These calculated values have been blurred a little, so none is exact.

At the approximate DFT-r2SCAN level, the relative energy for Ga-site substitution in the fourth In0.5Ga0.5P atomic layer (main interface site = 0) for scandium incorporated on aluminum, gallium or indium sites at the interface between In0.5Al0.5P and the In0.5Ga0.5P(001) substrate (1.55 x 10^14 cm^-2) is 0.00 eV.
Q: What is the approximate PBE0 binding energy Eb (positive = bound) for La(Hf)^{-1} + Sr(Hf)^{-2} ⇌ (La(Hf)–Sr(Hf))^{-3} for a pair made of Hf-site Sr and Hf-site La in polar orthorhombic hafnia (Pca21, No. 29)? A: -0.42 eV.
With the approximate DFT-r2SCAN functional, the transition level ε(+3/+1) measured from the VBM for a pair made of interstitial H and an O vacancy in rutile germania (remark: the atom fills the vacancy) works out to 0.4 eV.
What does approximate DFT-HSE06 give for the binding energy Eb (positive = bound) for neutral defects of a pair made of interstitial H and interstitial F in diamond cubic silicon? about 1.66 eV.
